Crystal, Symmetry, System, Functional, Result
AlBa₂LaO₅, #36, -, ML-r²SCAN+rVV10, electron density-of-states effective mass 0.70 mₑ
Y2ScSnC, P4/mmm, -, ML-r²SCAN, Poisson's ratio 0.192
Pt₄Ru, #87, -, ML-r²SCAN, θ_Debye 308 K
GaSe₂, #12, -, ML-r²SCAN+rVV10 shifted to the HSE06 gap, limiting efficiency of a 0.5-micrometre-thick solar cell based on the direct absorption spectrum 21.1 %
CSc₆Se₂, #14, -, ML-r²SCAN, optical absorption per unit volume of a small spherical particle in water between 400 and 700 nm 20.2 μm²/μm³
C15H20O4S, P-1, at 300 K, ML-r²SCAN, upper cut-off frequency enclosing 50% of the integrated spectral thermal conductivity κ(ω) 46.3 cm⁻¹
H₃In₂O₂₁P₆Y, #6, -, ML-r²SCAN, Poisson's ratio 0.232
GeO₆Sr₂Zr, #46, -, ML-HSE, estimated minimum vertical band gap in the presence of SOC 5.38 eV